Estimated by a model fitted to DFT

Sc2O3 (Ia-3), interstitial Co with charge +2, bixbyite
functional: ML-estimated r2SCAN
migration barrier: 1.35 eV

β-Si3N4, Zn interstitial carrying total charge +2
functional: estimated r2SCAN
diffusion barrier: 0.04 eV

LiTaO3 (R3c), Nb migration by the interstitial mechanism, rhombohedral, charge +5
functional: ML-predicted HSE06
long-range migration barrier: 3.76 eV

zinc-blende BAs, interstitially diffusing Be with charge +2
functional: ML-estimated HSE06
rate-limiting migration barrier: 1.13 eV

HfO2 (Pca21), -1 state of the interstitial Cu atom, polar orthorhombic
functional: ML-estimated HSE06
long-range migration barrier: 1.25 eV

bixbyite Y2O3, Sc(i)(+3)
functional: ML-predicted r2SCAN
migration energy: 1.73 eV

bulk 2H-WS2, Cr(i) carrying total charge +2
functional: ML-predicted r2SCAN
rate-limiting migration barrier: 0.9 eV

SnO (P4/nmm), migration of interstitial beryllium, tetragonal, charge +2
functional: ML-estimated r2SCAN
diffusion barrier: 0.78 eV

orthorhombic YF3, W(i) carrying total charge +6
functional: estimated HSE06
migration enthalpy: 2.81 eV

ZrN, Ga on the N site paired with a N vacancy, rock-salt
functional: estimated r2SCAN
rate-limiting migration barrier: 4.29 eV

zinc-blende GaSb, Zr on the Ga site paired with a Ga vacancy in charge state -1
functional: ML-r2SCAN
activation energy for migration: 1.88 eV

CaF2, Cl(F) diffusing via V(F) [+1], fluorite-type
functional: ML-HSE06
migration barrier: 1.75 eV

NiSi, F interstitial, orthorhombic
functional: ML-estimated r2SCAN
energy barrier for diffusion (excluding formation): 0.56 eV

SiC (F-43m), interstitial Fe atom in charge state +3, 3C
functional: estimated r2SCAN
migration barrier: 3.05 eV

AlN (P63mc), Na_Al with a neighbouring V_Al [-5], wurtzite
functional: ML-estimated HSE06
activation energy for migration: 2.56 eV

ZnS (F-43m), Lu interstitial in the +1 charge state, zinc-blende
functional: surrogate r2SCAN
long-range migration barrier: 1.12 eV

tetragonal ZrO2, interstitial Au [-1]
functional: ML-predicted r2SCAN
hopping barrier for long-range diffusion: 1.33 eV

orthorhombic Si2N2O, Te on the N site paired with a N vacancy in charge state +2
functional: ML-r2SCAN
activation energy for migration: 4.32 eV

HfSiO4, Te interstitial with charge +6, zircon-type
functional: estimated r2SCAN
hopping barrier for long-range diffusion: 2.33 eV

CdTe (F-43m), migration of interstitial Hf, zinc-blende, charge +3
functional: ML-HSE06
long-range migration barrier: 1.45 eV

Hf0.5Zr0.5O2 in hafnia's polar orthorhombic form, with Hf and Zr in alternate (001) planes, Cu interstitial in the +1 charge state
functional: surrogate r2SCAN
migration barrier: 1.05 eV

zinc-blende ZnSe, Nb_Zn-V_Zn pair in the -2 charge state
functional: ML-r2SCAN
kinetic barrier to long-range diffusion: 1.58 eV

BN (P63/mmc), Cl migration by the vacancy mechanism, hexagonal, on N's site, paired with a vacancy of N, charge -1
functional: ML-r2SCAN
diffusion barrier: 5.65 eV

GaN, Ta on the Ga site paired with a Ga vacancy in the -1 charge state, wurtzite
functional: ML-r2SCAN
migration energy: 2.72 eV

fcc Pt, B_Pt with a neighbouring V_Pt
functional: estimated r2SCAN
migration energy: 0.79 eV

C (Fd-3m), H migration by the vacancy mechanism, diamond-cubic, on C's site, paired with a vacancy of C, charge +1
functional: surrogate r2SCAN
kinetic barrier to long-range diffusion: 3.45 eV

Ga2O3, diffusing Sr interstitials with charge +2, β-phase
functional: ML-estimated r2SCAN
long-range migration barrier: 0.79 eV

ZnTe, S_Te–V_Te pair [0], zinc-blende
functional: ML-r2SCAN
hopping barrier for long-range diffusion: 1.93 eV

ZnO (P63mc), B_Zn–V_Zn pair in the -1 charge state, wurtzite
functional: surrogate HSE06
migration barrier: 2.07 eV

SiO2 (P3221), Br in interstitial configuration [+1], α-quartz
functional: surrogate r2SCAN
migration barrier: 0.51 eV

Si, Ge interstitial [-2], diamond-cubic
functional: estimated r2SCAN
energy barrier for diffusion (excluding formation): 0.79 eV

TaC, Pt on the Ta site paired with a Ta vacancy, rock-salt
functional: surrogate r2SCAN
migration enthalpy: 4.55 eV